Estimates for ideal, clean interfaces

Ni2B(101)/CoAl(110) interface by ML-r2SCAN+rVV10 (remark: this method has passed no lab check, and failed one on pairs that react) → interfacial cleavage energy 4.2 J/m^2
Pd4S(001) on top of TaN(10-11) [P-62m] by ML-r2SCAN+rVV10 → work of separation (WoS) 3.5 J/m^2
NbP(101) on top of MoSe2(0001) by ML-r2SCAN+rVV10 (remark: this method failed a lab check: work of separation) → work of separation (WoS) 0.5 J/m^2
R-3m RbYS2(0001) on P-3m1 CaMg2Sb2(0001) by ML-r2SCAN+rVV10 → work of separation (WoS) 0.2 J/m^2
Tl(0001) on top of NiS(11-20) by ML-r2SCAN+rVV10 → work of separation (WoS) 1.1 J/m^2
Al(110) on top of ScAlO3(100) by ML-r2SCAN+rVV10 (remark: this method failed a lab check: work of separation) → work of separation (WoS) 1.7 J/m^2
MgB2(10-11) on top of PrCd(110) by ML-r2SCAN+rVV10 → work of separation (WoS) 2.1 J/m^2
YIr2(100) on top of SrMoO4(001) by ML-r2SCAN+rVV10 (remark: this method failed a lab check: work of separation) → work of separation (WoS) 1.7 J/m^2
NdZn(100) on top of RuSe2(100) by ML-r2SCAN+rVV10 (remark: this method failed a lab check: work of separation) → work of separation (WoS) 3 J/m^2
Ta(110) on Ta3N5(110) (pseudobrookite structure) by ML-r2SCAN+rVV10 (remark: this method failed its lab check) → interfacial cleavage energy 3.1 J/m^2
Fm-3m LiI(100) on P63/mmc LaSeF(0001) by ML-r2SCAN+rVV10 → work of separation (WoS) 0.6 J/m^2
NiSi2(110) on top of Mo2GaC(0001) by ML-r2SCAN+rVV10 → work of separation (WoS) 4.4 J/m^2
Al(100) on top of MgSe2(110) by ML-r2SCAN+rVV10 (remark: this method failed a lab check: work of separation) → work of separation (WoS) 1 J/m^2
HfTe2(0001) on top of Nb(110) by ML-r2SCAN+rVV10 → work of separation (WoS) 1.5 J/m^2
Cu(110) on top of MoSi2(101) by ML-r2SCAN+rVV10 → work of separation (WoS) 3.3 J/m^2
P4/mmm NbIr(110) on Cmcm Fe3Al2Si4(010) by ML-r2SCAN+rVV10 → work of separation (WoS) 4.2 J/m^2